Estimated by a model fitted to DFT

Formula	Space group	Case	Theory	Remark	Result
polar orthorhombic HfO2	-	F substituting for O paired with Nb replacing a Hf atom	surrogate HSE06	shallow levels aren't counted	-2/-3 thermodynamic level (from VBM) 5.53 eV
diamond cubic Si	Fd-3m	nearest-neighbor pair of a Cl_i interstitial and substitutional Bi on the Si sublattice	surrogate HSE06	shallow levels aren't counted	transition level above valence band (+2/0) 0.61 eV
wurtzite ZnO	-	nearest-neighbor pair of a cobalt atom at an interstitial site and zirconium replacing a zinc atom	surrogate HSE06	shallow levels aren't counted	+3/+2 thermodynamic level (from VBM) 2.3 eV
2H-WS2	P63/mmc	Re-on-W substitution next to the Be-on-W substitution	ML-estimated HSE06	shallow levels aren't counted	ε(-1/-2) above the valence band maximum 0.95 eV
alpha-Al2O3	R-3c	Ti_Al substitution beside Ag substituting for Al	ML-estimated HSE06	shallow levels aren't counted	thermodynamic 0/-1 level above the valence band 1.71 eV
germanium	-	La_Ge-V_Ge complex	ML-estimated HSE06	shallow levels aren't counted	-1/-2 level relative to the VBM 0.51 eV
anatase TiO2	-	Re_Ti-Sb_Ti pair	ML-HSE06	shallow levels aren't counted	transition level for +4/+3 relative to the VBM 2.56 eV
monoclinic ZrO2	-	La substituting for Zr with Se on the O sublattice as its nearest neighbour	ML-predicted HSE06	shallow levels aren't counted	(+5/+3) level measured from the valence band maximum 0.56 eV
rutile GeO2	-	nearest-neighbour pair of In on the Ge sublattice and a single Zr atom replacing Ge	ML-HSE06	shallow levels aren't counted	E(+1/0) − E_VBM 0.05 eV
tetragonal SrTiO3	I4/mcm	Re_Ti-Si_Sr complex	surrogate HSE06	shallow levels aren't counted	location of ε(+1/0) above the valence band edge 3.04 eV
wurtzite AlN	-	Ga on Al's site next to interstitial C	estimated HSE06	shallow levels aren't counted	energy of the 0/-1 transition above the valence band top 3.63 eV
Hf0.5Zr0.5O2 in hafnia's polar orthorhombic form, with Hf and Zr in alternate (001) planes	-	strontium substituting for zirconium beside substitutional silicon on the zirconium sublattice	ML-estimated HSE06	shallow levels aren't counted	0/-2 level, VBM-referenced 1.61 eV
4H-SiC	-	substitutional Bi on the C sublattice next to O on the C site	ML-predicted HSE06	shallow levels aren't counted	ε(+3/+1) above the valence band maximum 1.26 eV
zinc-blende GaP	-	Ta on the Ga sublattice adjacent to substitutional N on the P site	estimated HSE06	shallow levels aren't counted	thermodynamic charge transition level (+2/+1) from the valence band 0.61 eV
hexagonal La2O3	P-3m1	N on O's site next to W on La's site	surrogate HSE06	shallow levels aren't counted	energy of the -2/-3 transition above the valence band top 4.93 eV
diamond	-	nitrogen on the carbon site paired with a rhenium atom occupying a carbon site	ML-predicted HSE06	shallow levels aren't counted	transition level above valence band (0/-1) 4.91 eV
cubic Y2O3	Ia-3	complex of Mg replacing an Y atom and Sc on the Y site	ML-HSE06	shallow levels aren't counted	ε(-1/-2) − E_V 5.63 eV
rhombohedral LaAlO3	-	Sn on Al's site next to interstitial Na	ML-predicted HSE06	shallow levels aren't counted	ε(+1/0) referenced to the valence band edge 5.17 eV
In0.5Ga0.5As, with In and Ga in alternate (001) planes (the real alloy is mostly random)	-	Cr_i interstitial paired with a Cu_i interstitial	ML-estimated HSE06	shallow levels aren't counted	+2/+1 ionization level above the VBM 0.56 eV